# Approximate values from a learned model (not calculations)

Calculations on HfZrTiSe3O3 [Cm] with ML-GW (G0W0@r²SCAN) yield an estimated band gap of 1.7 eV.